Machine-learning estimates, not calculations

ML-r2SCAN+rVV10 gives Pd4S(100) deposited on Ba3SnO(110) a work of separation (WoS) of 1.88 J/m².
ML-r2SCAN+rVV10 predicts that Fe(110) deposited on YTaO4(11-1) (remark: this method failed a lab check: work of separation) has a work of separation (WoS) of 1.38 J/m².
ML-r2SCAN+rVV10 gives PaIr3(111) deposited on ZnSnF6(01-12) (remark: this method failed a lab check: work of separation) a work of separation (WoS) of 1.09 J/m².
ML-r2SCAN+rVV10 gives Ir3Si(101) deposited on TaIr3(100) a work of separation (WoS) of 5.99 J/m².